At the ML-HSE level, amorphous 67.9Al₂O₃–10.7Sc₂O₃–21.4SiO₂ (mol%) (remark: a learned potential made the glass) shows a predicted Eg (with band tails) of 5.44 eV.
According to ML-HSE, a-As₃₂S₈Se₄₆Te₁₄ (remark: a learned potential made the glass) has a predicted bandgap energy with band tails omitted of 1.96 eV.
According to ML-r²SCAN, a-Ge₀.₈Sc₀.₁₃Mg₀.₀₇O₀.₉₅₂N₀.₆₀₉ (remark: a learned potential made the glass) has a predicted Eg (with band tails) of 2.71 eV.
At the ML-HSE level, amorphous S65Zr21Ti14 oxynitride with 6% N (remark: a learned potential made the glass) shows a predicted Eg (with band tails) of 3.88 eV.
At the ML-r²SCAN level, a-Si₀.₅₄Y₀.₄₆O₁.₅₁₇N₀.₁₆₉ (remark: a learned potential made the glass) shows a predicted Eg (with band tails) of 4.03 eV.
According to ML-r2SCAN+D3, a-Ga₁₃Ge₁₁O₅₀Se₂₆ (remark: a learned potential made the glass) has a predicted bandgap energy with band tails omitted of 2.47 eV.
According to ML-HSE, amorphous Al51Si49 oxynitride with 26% N (remark: a learned potential made the glass) has a predicted Eg (with band tails) of 4.50 eV.
At the ML-r²SCAN level, amorphous Si52Al40Y8 oxynitride with 40% N (remark: a learned potential made the glass) shows a predicted Eg (with band tails) of 3.41 eV.
At the ML-HSE level, a-As₂₆Te₇₄ (remark: a learned potential made the glass) shows a predicted bandgap energy with band tails omitted of 1.22 eV.
According to ML-r2SCAN+D3, amorphous Ge32Si26S42 (remark: a learned potential made the glass) has a predicted bandgap energy with band tails omitted of 1.65 eV.
According to ML-r2SCAN+D3, a-Sb₃₁Al₉Te₆₀ (remark: a learned potential made the glass) has a predicted bandgap energy with band tails omitted of 1.09 eV.
At the ML-HSE level, amorphous 63SiO₂–19.2Y₂O₃–17.8Sc₂O₃ (mol%) (remark: a learned potential made the glass) shows a predicted Eg (with band tails) of 5.66 eV.
At the ML-HSE level, amorphous 29.9Al₂O₃–51.9MgO–18.2SiO₂ (mol%) (remark: a learned potential made the glass) shows a predicted Eg (with band tails) of 4.99 eV.
At the ML-r2SCAN+D3 level, a-Sb₂₅As₆S₄₄Se₂₅ (remark: a learned potential made the glass) shows a predicted bandgap energy with band tails omitted of 1.37 eV.
At the ML-r2SCAN+D3 level, a-Ge₃₆Sb₁₉Se₃₃S₁₂ (remark: a learned potential made the glass) shows a predicted bandgap energy with band tails omitted of 1.28 eV.
According to ML-HSE, amorphous As69Al21Ti10 oxide (remark: a learned potential made the glass) has a predicted Eg (with band tails) of 4.49 eV.
According to ML-r²SCAN, amorphous 47.1SrO–35.3SiO₂–17.6Al₂O₃ (mol%) (remark: a learned potential made the glass) has a predicted Eg (with band tails) of 4.14 eV.
At the ML-r²SCAN level, a-Si₀.₈₆Y₀.₁₄O₁.₁₇₅N₀.₅₀₃ (remark: a learned potential made the glass) shows a predicted Eg (with band tails) of 3.63 eV.
At the ML-r²SCAN level, amorphous Ge88Al8Sc4 oxynitride with 14% N (remark: a learned potential made the glass) shows a predicted Eg (with band tails) of 2.98 eV.
According to ML-r²SCAN, amorphous Al77Sr23 oxynitride with 8% N (remark: a learned potential made the glass) has a predicted Eg (with band tails) of 3.35 eV.
At the ML-HSE level, amorphous S62Ti31Mg7 oxide (remark: a learned potential made the glass) shows a predicted Eg (with band tails) of 4.03 eV.
According to ML-r2SCAN+D3, a-As₃₅Ge₄Se₅₁Te₁₀ (remark: a learned potential made the glass) has a predicted bandgap energy with band tails omitted of 1.56 eV.
According to ML-r2SCAN+D3, a-As₅₂Ge₁₁Se₃₂S₅ (remark: a learned potential made the glass) has a predicted bandgap energy with band tails omitted of 1.51 eV.
At the ML-HSE level, a-Si₀.₅₂Al₀.₄₈O₁.₄₈₅N₀.₁₈₄ (remark: a learned potential made the glass) shows a predicted Eg (with band tails) of 4.84 eV.